Approximate values: calculated results with some random noise added.

Entry for diffusion of the In$_\text{Ta}$-V$_\text{Ta}$ complex in Ta (Im$\bar{3}$m, no. 229, bcc): approximate DFT-r2SCAN vacancy–solute binding energy (positive values indicate attraction) = about 0.26 eV.
Approximate r2SCAN (VASP, on a learned potential's structure, cutoff ev: 450, mesh ang: 32) average segregation energy per defect for a Σ19(331) grain boundary in Ir with its roomy atom taken out: about 0.3 eV.
The change in the band discontinuities ΔE$_{v}$ and ΔE$_{c}$ (Al$_{0.25}$Ga$_{0.75}$N minus GaN) obtained with approximate DFT-r2SCAN for arsenic substituted for nitrogen at the interface of Al$_{0.25}$Ga$_{0.75}$N grown on GaN(0001) (sheet concentration of 2.85×10¹⁴ atoms/cm²) is about -0.18 eV.
Checked the approximate DFT-HSE06 segregation energy E$_{seg}$ from the Si$_{0.75}$Ge$_{0.25}$ interior for Al substituting for Ge or Si at the Si$_{0.75}$Ge$_{0.25}$/Si(110) heterointerface (sheet concentration of 1.19×10¹⁴ atoms/cm²) (remark: the alloy is an ordered stand-in) and got about 0.0 eV.
Applied to Mo migration by the vacancy mechanism in Ag (Fm-3m, fcc, on Ag's site, paired with a vacancy of Ag), approximate DFT-r2SCAN gives the migration barrier for 3D diffusion as about 0.71 eV.
Modelling Be incorporated on Ge or Si sites at the boundary between the Ge layer and the underlying Si(110) (sheet concentration of 1.59×10¹⁴ atoms/cm²) with approximate DFT-r2SCAN, one finds that the E(impurity in Ge) − E(impurity in Si) is about -1.38 eV.
Using approximate r2SCAN+rVV10 with HSE06 band edges, we find that the conduction band lineup (WSeTe measured from SnSe$_{2}$) for WSeTe/tin diselenide bilayer (remark: unreliable, as it has next to no gap) is 1.50 eV.
In the approximate DFT-HSE06 description of N on O's site next to interstitial H in hexagonal La2O3 (P-3m1) (remark: the host may rearrange around N_O–H_i(+2)), the (0/2+) charge transition level below the CBM is 3.68 eV.
With the approximate DFT-HSE06 functional, the conduction band lineup (GaP measured from Si) for the heterojunction formed by GaP on (001)-oriented Si works out to about 0.49 eV.
Property: association energy (positive = bound) for neutral pair from neutral constituents; system: the Fe–Ga complex (Fe$_\text{Ga}$–Ga$_\text{i}$) in wurtzite GaN (remark: Fe_Ga–Ga_i(+1) has rearranged away from the named sites); approximate DFT-HSE06 value: 3.4 eV.
